Estimates for ideal, clean interfaces

B2 TmTl(100) with a cubic LuRh2(111) overlayer by ML-predicted r2SCAN+rVV10 -> work of separation 3.9 J/m²
rutile-type ruthenium dioxide (101) with a hexagonal Nb3Se4(11-20) overlayer by ML-predicted r2SCAN+rVV10 -> work of separation 1 J/m²
Pm-3m SrTiO3(110) on Fm-3m CaF2(110) by ML-predicted r2SCAN+rVV10 -> work of separation 0.9 J/m²
Pm-3m Ti3AlN(100) on Pnma Ir2Si(001) by ML-predicted r2SCAN+rVV10 -> work of separation 4.3 J/m²
oP10-CrB4(101) with a tetragonal Zr3Te(100) overlayer by ML-predicted r2SCAN+rVV10 -> work of separation 3.4 J/m²
Fd-3m YNi2(111) on Pm-3m YbHg(100) by ML-predicted r2SCAN+rVV10 -> work of separation 2.5 J/m²
tetragonal tristrontium silicate (110) with a tetragonal Mo5Ge3(101) overlayer by ML-predicted r2SCAN+rVV10 (remark: this method failed a lab check: work of separation) -> work of separation 1.4 J/m²
Pnma Nb2C(100) on Cm InGa3N4(010) [wurtzite (11-20)] by ML-predicted r2SCAN+rVV10 (remark: this method failed a lab check: work of separation) -> work of separation 3.1 J/m²
Pm-3n V3Ge(110) on Fm-3m Pt(110) by ML-predicted r2SCAN+rVV10 -> work of separation 7 J/m²
4H silicon carbide (0001)B with a trigonal platinum diselenide (0001) overlayer by ML-predicted r2SCAN+rVV10 (remark: this method failed a lab check: work of separation) -> work of separation 0.8 J/m²
P42/mnm TaO2(100) on Im-3m Fe(110) by ML-predicted r2SCAN+rVV10 -> work of separation 2.3 J/m²
F-43m GaAs(110) on Pnma SrHfO3(010) by ML-predicted r2SCAN+rVV10 -> work of separation 0.9 J/m²
rhombohedral calcium carbonate (10-14) with a tetragonal NbRu(101) overlayer by ML-predicted r2SCAN+rVV10 (remark: this method failed a lab check: work of separation) -> work of separation 1.1 J/m²
trigonal hafnium ditelluride (0001) with a cubic SrHg(110) overlayer by ML-predicted r2SCAN+rVV10 -> work of separation 1 J/m²
Cmcm TiSi2(010) on F-43m ZnTe(110) by ML-predicted r2SCAN+rVV10 (remark: this method failed a lab check: work of separation) -> work of separation 1.2 J/m²
Fm-3m Pt(111) on Fm-3m Ca(110) by ML-predicted r2SCAN+rVV10 -> work of separation 3.9 J/m²